Estimated by a model fitted to DFT

crystal & method & remark & work of separation [J/m²] \\
\hline
vanadium nitride (110) covered by cerium(111) & estimated r2SCAN+rVV10 & this method has passed no lab check, and failed one on pairs that react & 3.8 \\
I4/mmm In(001) on R-3m Bi(01-12) & estimated r2SCAN+rVV10 & - & 0.8 \\
hexagonal neodymium oxide (0001)/rhombohedral nickel chloride (0001) stack & estimated r2SCAN+rVV10 & - & 0.3 \\
Pm-3m ThTe(110) on P-3m1 ZrTe2(0001) & estimated r2SCAN+rVV10 & - & 1 \\
hexagonal ruthenium(0001)/rhombohedral indium monoselenide (0001) stack & estimated r2SCAN+rVV10 & this method failed a lab check: work of separation & 1.2 \\
fcc palladium(110)/cubic aluminum arsenide (110) stack & estimated r2SCAN+rVV10 & this method failed a lab check: work of separation & 3.1 \\
rhombohedral nickel subsulfide (10-11)/tetragonal praseodymium oxyiodide (001) stack & estimated r2SCAN+rVV10 & this method failed a lab check: work of separation & 0.5 \\
δ-Ni$_{2}$Si(001)/tetragonal dinickel boride (211) stack & estimated r2SCAN+rVV10 & - & 3.9 \\